{"formula": "BiPt₂Te₃", "sg": "No. 156", "xc": "ML-r2SCAN+rVV10", "ΔEf [eV per atom]": -0.35}
{"formula": "Te₂Pb₃S₃O₁₆", "sg": "No. 2", "xc": "ML-DFT (r2SCAN)", "ΔEf [eV per atom]": -1.45}